Estimated by a model fitted to DFT

Task: estimate the estimated r2SCAN+rVV10 result for orthorhombic PtGe(011)/monoclinic MoO2(100).
Answer: ideal work of separation (W_sep) 1.08 J/m^2

Task: estimate the estimated r2SCAN+rVV10 result for L10 NbIr(101)/hexagonal NbAu2(10-11).
Answer: ideal work of separation (W_sep) 4 J/m^2

Task: estimate the estimated r2SCAN+rVV10 result for tetragonal AcOBr(001)/cubic Ge(110).
Answer: ideal work of separation (W_sep) 0.23 J/m^2

Task: estimate the estimated r2SCAN+rVV10 result for Pnma Ni2Si(100) on P4/mmm MnIr(110).
Answer: ideal work of separation (W_sep) 4.56 J/m^2

Task: estimate the estimated r2SCAN+rVV10 result for cubic YPd3(110)/cubic LaCd(110).
Answer: ideal work of separation (W_sep) 3.64 J/m^2

Task: estimate the estimated r2SCAN+rVV10 result for a film of Zn(0001) on In2O3(0001) (corundum structure) (remark: this method failed a lab check: a work of adhesion's change between two substrates).
Answer: separation work 1.27 J/m^2

Task: estimate the estimated r2SCAN+rVV10 result for Pm-3m ZrIr3(100) on P63/mmc NiSb(0001).
Answer: ideal work of separation (W_sep) 4.06 J/m^2

Task: estimate the estimated r2SCAN+rVV10 result for orthorhombic Ca2SnO4(010)/marcasite-type OsSb2(110).
Answer: ideal work of separation (W_sep) 1.03 J/m^2

Q: What does estimated r2SCAN+rVV10 give for tetragonal PtS(101)/tetragonal Ag2BaGeS4(001)?
A: The ideal work of separation (W_sep) is 0.94 J/m^2.

Task: estimate the estimated r2SCAN+rVV10 result for a film of Rh(111) on TaN(110) (rock salt structure) (remark: this method has passed no lab check, and failed one on pairs that react).
Answer: separation work 4.53 J/m^2

Q: What does estimated r2SCAN+rVV10 give for α-V3S(110)/orthorhombic SrSi6N8(100) (remark: this method failed a lab check: work of separation)?
A: The ideal work of separation (W_sep) is 2.55 J/m^2.

Task: estimate the estimated r2SCAN+rVV10 result for orthorhombic MoP2(111)/orthorhombic CaAg(001).
Answer: ideal work of separation (W_sep) 2.06 J/m^2